Approximate values: calculated results with some random noise added.

Based on approximate r²SCAN, the E<sub>m</sub> (3D) for interstitial Pt (Pt<sub>i</sub>) diffusion in ordered zinc-blende Si<sub>0.5</sub>Ge<sub>0.5</sub> (F-43m, No. 216, neutral charge state) is estimated at 0.22 eV.
Checked the approximate HSE06 association energy (neutral defects, positive means attraction) for substitutional C on the N site paired with substitutional Be on the Al site in AlN (aluminum nitride) and got 1.13 eV.
Based on approximate HSE06, the transition level ε(2+/+) measured down from the CBM for an interstitial H atom paired with substitutional Nb on the Hf site in monoclinic hafnia (P2<sub>1</sub>/c, No. 14) is estimated at about 2.36 eV.
Our approximate HSE06 with spin–orbit coupling estimate of the VBM of Zn<sub>0.75</sub>Cd<sub>0.25</sub>S<sub>0.625</sub>Te<sub>0.375</sub> relative to Cd<sub>0.5625</sub>Mg<sub>0.4375</sub>S for the Zn<sub>0.75</sub>Cd<sub>0.25</sub>S<sub>0.625</sub>Te<sub>0.375</sub>/Cd<sub>x</sub>Mg<sub>1−x</sub>S (x = 0.5625) heterojunction, pseudomorphic on Cd<sub>0.5625</sub>Mg<sub>0.4375</sub>S(001) is about 1.32 eV.
This section concerns the In<sub>x</sub>Ga<sub>1−x</sub>P (x = 0.5)/Al<sub>x</sub>Ga<sub>1−x</sub>As (x = 0.125) heterojunction, pseudomorphic on GaAs(001), whose CBM of Al<sub>0.125</sub>Ga<sub>0.875</sub>As relative to In<sub>0.5</sub>Ga<sub>0.5</sub>P in approximate HSE06 with spin–orbit coupling is -0.2 eV.
According to approximate r²SCAN, the Gibbs energy of GB segregation for Au alloyed with W (T = 650 K) equals 0.03 eV.
Q: What is the approximate HSE06 association energy (neutral defects, positive means attraction) for Sc on Ga's site next to Sn on Ga's site in wurtzite GaN (P63mc)? A: 0.07 eV.
Using approximate r2SCAN+rVV10 with HSE06 band edges, we find that the VBM of GaSb relative to ScAlO<sub>3</sub> for the GaSb(110) [F-43m]/ScAlO<sub>3</sub>(001) [Pnma] heterojunction is about 4.00 eV.
Note that the approximate r²SCAN energy on the substitutional site in the first atomic layer of Si relative to the main interface site for Ga in place of Ge or Si at the interface of Ge on Si(111) (1.95×10¹⁴ per cm²) is 0.20 eV.
The short answer is that the approximate HSE06 association energy (neutral defects, positive means attraction) for substitutional Sc on the Mg site paired with substitutional Al on the Mg site in MgO (magnesia) is about 0.4 eV.
Density functional theory with approximate r2SCAN (VASP, relaxed) puts the segregation energy E<sub>seg</sub> from the bulk for a-Ni<sub>0.50</sub>Si<sub>0.50</sub>/Si (contact sample 4, dopant: Sb_Si, plane 5, site 3, NN: 4 Si) at -0.56 eV.
We report the approximate r²SCAN E<sub>m</sub> (3D) for diffusion of Ta-site Pt via Ta vacancies in rock-salt tantalum monocarbide (Fm-3m, No. 225) (remark: The search reached its limit of time before it had tried every likely hop, so a lower path is likelier than usual; The lowest form has the vacancy as far from the guest as the definition allows, so they may repel, and be kept together only by the definition) as 4.14 eV.
The approximate r²SCAN value of the association energy ((C<sub>Si</sub>-V<sub>Ge</sub>)<sup>-</sup> from C<sub>Si</sub><sup>0</sup> + V<sub>Ge</sub><sup>-</sup>, positive means attraction) for a Ge vacancy paired with substitutional C on the Si site in zinc-blende Si<sub>0.5</sub>Ge<sub>0.5</sub> (F-43m, No. 216, ordered alloy) (remark: C_Si–v_Ge(-1) can rearrange into a lower defect; C_Si(0) can rearrange into a lower defect; v_Ge(-1) can rearrange into a lower defect) is about 0.07 eV.
This section concerns Te in place of As at the interface of In0.5Al0.5As on In0.5Ga0.5As(001) (1.44×10¹⁴ per cm²), whose energy relative to the main interface site (As site, third atomic layer of In<sub>0.5</sub>Ga<sub>0.5</sub>As) in approximate r²SCAN is 0.00 eV.
For a system consisting of Pb substituting for Ge or Si at the interface between Si<sub>0.5</sub>Ge<sub>0.5</sub> and the Ge(001) substrate (1.55 × 10¹⁴ atoms per square centimeter) (remark: the alloy is an ordered stand-in), the approximate HSE06 band line-up shift (Si<sub>0.5</sub>Ge<sub>0.5</sub> minus Ge) is about 0.00 eV.
